Calculated results with some random noise added

approximate HSE06 gives fluorine in place of one oxygen atom paired with substitutional nitrogen on the oxygen sublattice in α-Al2O3 (remark: F_O–N_O(+4) may not be converged; the host may rearrange around F_O–N_O(+4)) a binding energy for F_O(+1) + N_O(+3) → F_O–N_O(+4) of -0.52 eV.

approximate HSE06 predicts that substitutional Ga on the Zr site and substitutional Ga on the Zr site on neighbouring sites in monoclinic ZrO2 (space group P21/c) has a binding energy (positive if they attract) (Ga_Zr(0) + Ga_Zr(0) → Ga_Zr–Ga_Zr(0)) of 1.78 eV.

approximate HSE06 predicts that the 1NN complex of a single P atom replacing N with an extra F atom between lattice sites in wurtzite GaN (space group P63mc) (remark: F_i can rearrange into a lower defect) has a fixed-charge binding energy (q = +3) of 3 eV.

approximate HSE06 predicts that Ca on Hf's site next to interstitial F in monoclinic HfO2 (space group P21/c) (remark: Ca_Hf–F_i(-1) can rearrange into a lower defect; the host may rearrange around Ca_Hf–F_i(-1); Ca_Hf–F_i can rearrange into a lower defect; the host may rearrange around Ca_Hf(0); F_i can rearrange into a lower defect) has a defect-pair binding energy for Ca_Hf(0) + F_i(-1) → Ca_Hf–F_i(-1) of 1.56 eV.